Estimates, from a fitted model

# ML-estimated formation enthalpy per atom [eV/atom]; ML-estimated volume per atom [Å³ per atom]; ML-estimated modulus of compression [gigapascals]; ML-estimated linear coefficient of thermal expansion [10⁻⁶/K]
InMnPt2 | -0.58 16.17 159 12
Cu2Ta3 | -0.01 15.61 188 8
NiCaO2 (Cmcm, orthorhombic) | -2.24 11.81 118 13
Zn2SiAg2O5 | -1.68 13.32 101 5.0
Ru2Gd5 (C2/c, monoclinic) | -0.28 26.2 56 12
Tm3Ni2F | -1.28 18.14 92 14
CaRbN | -0.48 23.1 40.3 20
Pt3Ta5 | -0.49 16.74 273 7.3